A fitted model's guesses for real and hypothetical materials:

formula; symmetry; method; hyperbolic bandwidth [eV]
ZnInGa2; P4/mmm; ML-DFT-r2SCAN; 0.000
F2ZnGa10; I4/mmm; ML-DFT-r2SCAN; 0.000
Rh3S2; C2/c; ML-DFT-r2SCAN; 0.000
SbNiRhCu; P-6m2; ML-DFT-r2SCAN; 0.000
SrMgGa2Si; Imm2; ML-DFT-r2SCAN; 0.000
YCoZnGe2; Cmcm; ML-DFT-r2SCAN; 0.000
SrLiSn2; Pnma; ML-DFT-r2SCAN; 0.019
Ca2AlCo2N; Pnma; ML-DFT-r2SCAN; 0.000